Estimated by a model fitted to DFT

{"formula": "P4/mmm NbIr(110)/Pnma ZrPtGe(001) stack", "xc": "ML-r²SCAN+rVV10", "work per unit area to separate the interface into two free surfaces [J/m2]": 4.23}